Output of a DFT surrogate (not simulated directly)

Q: What does ML-r²SCAN with HSE06 band edges give for Si vacancy in Ti2Pt2PbSi (Pm) (in the growth that favours it most) (remark: further charges may be stable)?
A: The formation energy with the Fermi level at midgap is 2.97 eV.

Q: What does ML-DFT-r2SCAN give for an isolated La solute atom in Nb?
A: The solution enthalpy referenced to the pure solute element is 2.02 eV.

Task: estimate the ML-DFT-r2SCAN result for the Gd₂Al(010) surface (Pnma, no. 62).
Answer: WF 3.36 eV

Task: estimate the ML-HSE06+SOC result for the junction between In₀.₁₈₇₅Al₀.₈₁₂₅As₀.₈₇₅Sb₀.₁₂₅ and Mg₀.₃₁₂₅Cd₀.₆₈₇₅S (substrate: ZnSe(001)) (remark: this method failed a lab check).
Answer: Ec(Cd₀.₆₈₇₅Mg₀.₃₁₂₅S) - Ec(In₀.₁₈₇₅Al₀.₈₁₂₅As₀.₈₇₅Sb₀.₁₂₅) -0.59 eV

Task: estimate the ML-DFT-HSE06 result for the AlBi₂O₄I(102) surface (P4/mmm, no. 123) (from the bulk band edges).
Answer: valence band maximum below the vacuum level 6.24 eV

Q: What does ML-DFT-r2SCAN give for Co and Fe on each other's sites in FeCo7 (P-6m2) (charge: 0)?
A: The antisite pair formation energy (nearby sites) is -0.14 eV.

Task: estimate the ML-DFT-r2SCAN result for amorphous NiBTe (atomic ratio Ni:B:Te = 5:7:88) (remark: a learned potential made the glass; the modulus is about 15% above a fully relaxed glass's).
Answer: modulus of elasticity 20.0 GPa

Task: estimate the ML-r²SCAN+U result for CdHg₂Se₃ (R3̄c, no. 167) (remark: without LO-TO splitting).
Answer: highest phonon wavenumber at q = 0 (without LO–TO splitting) 199 cm-1

Q: What does ML-r²SCAN+U give for RbCr₃O₈ (C2/m, no. 12)?
A: The ΔHf is -1.93 eV per atom.

Task: estimate the ML-DFT-r2SCAN result for Mo₉At₂W₃Se₁₆ (R3̄, no. 148).
Answer: incompressibility 35.3 GPa

Task: estimate the ML-DFT-r2SCAN result for RbGaC₉Te₂ (Pnma, no. 62).
Answer: incompressibility 55 GPa

Q: What does ML-DFT-r2SCAN give for TmRbS₂ (Pnma, no. 62) (300 K)?
A: The isotopically pure lattice thermal conductivity is 2.65 W m⁻¹ K⁻¹.

Task: estimate the ML-DFT-r2SCAN result for the interface between CoV and Al₂O₃ (remark: a learned potential made the glass; this method failed a lab check).
Answer: eWF 4.04 eV

Task: estimate the ML-DFT-r2SCAN result for K₂Cu(Mn₂H₃O₂N₃)₂·4H₂O (P2₁/c, no. 14).
Answer: incompressibility 35.3 GPa

Task: estimate the ML-r²SCAN+rVV10 with HSE06 band edges result for Te(101̄0) [P3₁21] covered by TmMg(110) [Pm3̄m] (remark: this method failed a lab check; 4f levels left out).
Answer: Schottky barrier to the conduction band 0.35 eV

Task: estimate the ML-r²SCAN and HSE06 result for ZnAl2Se4 (Cmcm).
Answer: low-frequency dielectric constant 8.9

Q: What does ML-DFT-HSE06 give for La₁₂YMg₃P₅Se₂₇ (P1, no. 1)?
A: The predicted electronic band gap is 1.60 eV.

Task: estimate the ML-DFT-HSE06 result for K₃LiAs₂O₇ (C222₁, no. 20).
Answer: electronic contribution to the dielectric constant 2.44

Task: estimate the ML-HSE06+SOC result for the junction between GaSb₀.₈₇₅As₀.₁₂₅ and Ga₀.₅₆₂₅Al₀.₄₃₇₅Sb (substrate: In₀.₅₆₂₅Al₀.₄₃₇₅As(001)) (remark: this method failed a lab check).
Answer: Ev(GaAs₀.₁₂₅Sb₀.₈₇₅) - Ev(Al₀.₄₃₇₅Ga₀.₅₆₂₅Sb) 0.09 eV

Q: What does ML-DD-RSH-CAM give for Sb on In's site in InGa3Sb4 (P-43m) (remark: further charges may be stable)?
A: The ε(+1/0) − Ev is 0.63 eV.

Q: What does ML-DFT-r2SCAN give for KAl2AgF8 (C2)?
A: The incompressibility is 46.7 GPa.

Q: What does ML-DFT-HSE06 give for V_{In} in LiCd₂InS₄ (I4̄2m, no. 121) (remark: further charges may be stable)?
A: The ε(0/−1) − Ev is 1.58 eV.

Q: What does ML-r²SCAN+rVV10 with HSE06 band edges give for a CaSnO₃(001) [Pnma]/Sr₃SiO(010) [Pnma] stack?
A: The Ev(CaSnO₃) - Ev(Sr₃SiO) is -4.06 eV.

Q: What does ML-DFT-r2SCAN give for Sc₂TeS (P6₃/mmc, no. 194)?
A: The plasma frequency ωp is 2.21 eV.

Task: estimate the ML-r²SCAN+rVV10 with HSE06 band edges result for Pnnm PtGe2(110) on I41/amd TiO2(112) (remark: this method failed a lab check).
Answer: Schottky barrier to the conduction band 0.19 eV

Q: What does ML-DFT-r2SCAN give for the AgCd₂AlS₄(101) surface (I4̄2m, no. 121)?
A: The surface energy σ is 0.51 J m-2.

Task: estimate the ML-r²SCAN+rVV10 result for amorphous W44In29Ga27 oxide (remark: a learned potential made the glass).
Answer: density 5.96 g/cm³

Task: estimate the ML-r²SCAN with HSE06 band edges result for O on P's site in CoP3 (Im-3) (in the growth that favours it most) (remark: further charges may be stable).
Answer: formation energy with the Fermi level at midgap 2.15 eV

Task: estimate the ML-r²SCAN with HSE06's shift result for amorphous Y₁₇.₅Al₁₃.₆Si₅.₈La₁.₉O₆₁.₂ (remark: a learned potential made the glass; this method failed a lab check).
Answer: predicted Eg (Tauc) 5.93 eV

Q: What does ML-DFT-r2SCAN give for the InAs(110)/TiNi₂Ga interface?
A: The specific interfacial energy is 0.70 J m-2.

Q: What does ML-r²SCAN+rVV10 give for a Zr₅Al₃C(101̄0) [P6₃/mcm]/PbTiO₃(100) [P4mm] stack (remark: this method failed a lab check)?
A: The work of separation is 2.20 J m-2.

Task: estimate the ML-r²SCAN+rVV10 result for the NaLiSnS₂(001) surface (Pnma, no. 62).
Answer: surface energy σ 0.36 J m-2